Machine-learning estimates for known or invented materials:

In<sub>2</sub>SnSe<sub>3</sub> (P3m1, trigonal) / ML-r2SCAN+U+rVV10 and HSE06 / refractive index 3.36
NaB<sub>6</sub>C (Amm2, orthorhombic) / ML-hybrid DFT (HSE06) / refractive index 2.54
NiZrTiO5 (P212121) / ML-hybrid DFT (HSE06) / refractive index 2.18
FeAt<sub>2</sub> (R-3m, rhombohedral) / ML-r2SCAN+U+rVV10 and HSE06 / refractive index 2.42
In<sub>2</sub>SiO<sub>5</sub> (Pbcm, orthorhombic) / ML-DFT (r2SCAN) / refractive index 1.84
β-Na<sub>2</sub>NpO<sub>4</sub> / ML-r2SCAN+U and HSE06 / refractive index 1.85
Y(OH)<sub>3</sub> (P3<sub>1</sub>, trigonal) / ML-DFT (r2SCAN) / refractive index 1.76
MnVNbO<sub>6</sub> (Pbcn, orthorhombic) / ML-hybrid DFT (HSE06) / refractive index 2.36
Li<sub>4</sub>CoPoO<sub>6</sub> (C2, monoclinic) / ML-hybrid DFT (HSE06) / refractive index 2.01
KCO<sub>2</sub>N<sub>5</sub> (P2<sub>1</sub>/c, monoclinic) / ML-DFT (r2SCAN) / refractive index 1.585
Sr<sub>2</sub>Ag<sub>3</sub>RuO<sub>6</sub> (C2/m, monoclinic) / ML-hybrid DFT (HSE06) / refractive index 2.25
ordered Ca<sub>0.5</sub>Sr<sub>0.5</sub>AuSe<sub>2</sub> (P-1, triclinic) / ML-r2SCAN and r2SCAN+rVV10 / refractive index 3.11
Fe<sub>3</sub>MnSe<sub>4</sub> (P-43m, cubic) / ML-hybrid DFT (HSE06) / refractive index 2.61
MnSi<sub>7</sub>S<sub>15</sub> (Fd-3m, cubic) / ML-r2SCAN, of the electrons alone, at long wavelengths / refractive index 2.61
Al<sub>13</sub>Bi<sub>3</sub>PbO<sub>25</sub> (P1, triclinic) / ML-DFT (r2SCAN) / refractive index 1.90
SrMoWO<sub>5</sub> (P3m1, trigonal) / ML-hybrid DFT (HSE06) / refractive index 2.39